Estimated by a model fitted to DFT

Crystal  Symmetry  Case  Functional  Remark  Result
monoclinic HfO2  P21/c  Sc on Hf's site next to Si on O's site  surrogate HSE06  shallow levels aren't counted  (-1/-2) level measured from the valence band maximum 3.69 eV
diamond cubic Si  Fd-3m  interstitial Ni in the first coordination shell of substitutional K on the Si site  surrogate HSE06  -  binding energy of the +1 complex 0.89 eV